# Learned estimates of DFT results for possibly hypothetical materials

We ran ML-r²SCAN on the point defect V_O (q = 0) in ThGe2O6 [C2/m] (O-rich) and found that its ΔE_f is 4.76 eV.